Surrogate-model predictions

crystal  space group  system  theory  remark  result
HfZrO4  No. 7  As substitutional on Hf complexed with an interstitial Li atom, ordered arrangement of the alloy atoms  surrogate HSE06  -  E_bind (Fermi level at the host's own trapped hole's level, energy cost of separating the pair) 0.34 eV
low quartz (SiO2)  -  Be substitutional on Si complexed with an interstitial Li atom  estimated HSE06  -  E_bind (Be_Si^0 + Li_i^+ ⇌ (Be_Si-Li_i)^+, energy cost of separating the pair) 0.65 eV
wurtzite BeO  -  Hf substitutional on Be complexed with an In substitutional on Be  surrogate HSE06  -  E_bind (neutral defects, energy cost of separating the pair) 1.93 eV
zinc-blende GaP  No. 216  P-vacancy-assisted migration of P-site Si, neutral charge state  surrogate r²SCAN  -  migration barrier 2.71 eV
bixbyite In2O3  No. 206  vacancy on the In sublattice complexed with an interstitial Mn atom  ML-estimated HSE06  shallow levels aren't counted  transition level ε(0/−) measured down from the CBM 0.5 eV
m-HfO2  -  Ti substitutional on Hf complexed with an interstitial Na atom  ML-estimated HSE06  -  E_bind (neutral defects, energy cost of separating the pair) 2.52 eV
HfSiO4  I41/amd  Se on O's site next to Zr on Si's site  estimated HSE06  shallow levels aren't counted  transition level ε(2+/+) measured from the VBM 1.77 eV
4H-SiC  -  vanadium substitutional on Si complexed with an interstitial Mn atom  surrogate HSE06  -  E_bind (EF at the CBM, energy cost of separating the pair) 1.1 eV
monoclinic Ga2O3  -  vacancy on the Ga sublattice complexed with an interstitial Na atom  ML-predicted HSE06  shallow levels aren't counted  transition level ε(−/2−) measured from the VBM 1.73 eV
anatase (TiO2)  -  Al substitutional on Ti complexed with an Y substitutional on Ti  surrogate HSE06  shallow levels aren't counted  transition level ε(+/0) measured from the VBM 0.73 eV
zinc-blende GaSb  No. 216  Ga-vacancy-assisted migration of Ga-site Ti, 1- charge state  surrogate r²SCAN  -  migration barrier 1.69 eV
diamond-cubic Ge  No. 227  Ge-vacancy-assisted migration of Ge-site H, 1+ charge state  ML-predicted r²SCAN  -  migration barrier 1.11 eV